Rough figures, taken from calculations and perturbed at random.

Evaluating the hole barrier height for P63/mmc Mg (0001) deposited on Pnma Sb2S3 (100) (remark: this method failed a lab check: a barrier's change between two metals on one substrate) with approximate r²SCAN+rVV10 with HSE06 band edges gives about 1.20 eV.
The hole barrier height for P63/mmc Tb (0001) deposited on Pmmn CrSBr (001) (remark: this method failed a lab check: a barrier's change between two metals on one substrate; 4f levels left out), according to approximate r²SCAN+rVV10 with HSE06 band edges, is 1.32 eV.
With exchange and correlation described by approximate r²SCAN+rVV10 with HSE06 band edges, the hole barrier height for P42/mnm MoO2 (100) deposited on P2/c ZnWO4 (010) (remark: this method failed a lab check: a barrier's change between two metals on one substrate) is about 3.81 eV.
As for the Si (111)/Ca5Si3 interface, with interfacial In (remark: this method failed its lab check), the hole barrier height with approximate r²SCAN with HSE06 band edges comes out at about 0.0 eV.
The table lists the approximate r²SCAN+rVV10 with HSE06 band edges hole barrier height for Fm-3m NdSe (100) deposited on F-43m ZnS (110) (remark: this method failed a lab check: a barrier's change between two metals on one substrate; 4f levels left out) as about 2.88 eV.
The approximate r²SCAN with HSE06 band edges value of the hole barrier height for the CdS (10-10)/Nb interface (remark: this method failed a lab check: a barrier's change between two contacts on one III–V crystal; this method failed a lab check: a barrier's change between two nitrides or other such compounds on Si or Ge) is about 2.85 eV.
The approximate r²SCAN+rVV10 with HSE06 band edges data give the hole barrier height for Fm-3m LaS (100) deposited on P-4m2 AlInAs2 (001) [zincblende (100)] (remark: this method failed a lab check: a barrier's change between two metals on one substrate) as 1.58 eV.
Based on approximate r²SCAN with hybrid band edges, the ΔE_v (barrier for holes from WSe2 into Hf0.8Sc0.2O1.9) for a-Hf0.8Sc0.2O1.9 on top of single-layer WSe2 (remark: a learned potential made the glass; this method failed its lab check) is estimated at about 2.7 eV.
In the case of a Hf gate on a-SiO2 (remark: a learned potential made the glass; doubtful), the hole barrier height from approximate r²SCAN with HSE06 band edges is about 5.30 eV.
For the hole barrier height of P63/mmc Hf(0001) on P63/mmc MoSe2(0001) (remark: this method failed a lab check: a barrier's change between two metals on one substrate), approximate r²SCAN+rVV10 with HSE06 band edges yields about 0.7 eV.
For Fm-3m ThP (100) deposited on Cmc21 Rb2S3 (100) (remark: this method failed a lab check: a barrier's change between two metals on one substrate), the hole barrier height at the approximate r²SCAN+rVV10 with HSE06 band edges level of theory is 1.2 eV.
Modelling the InGaAs2 (110)/TiN interface (remark: this method failed a lab check: a barrier's change between two contacts on one III–V crystal; this method failed a lab check: a barrier's change between two nitrides or other such compounds on Si or Ge) with approximate r²SCAN with HSE06 band edges, one finds that the hole barrier height is 1.0 eV.
Approximate r²SCAN+rVV10 with HSE06 band edges | Pm-3m Ti3InN (110) deposited on I-42d ZnSnP2 (110) (remark: this method failed a lab check: a barrier's change between two metals on one substrate) | hole barrier height | 0.56 eV
System: PdCoO2 on c-BN(110) (remark: this method failed its lab check); functional: approximate r²SCAN with HSE06 band edges; hole barrier height: about 1.8 eV.
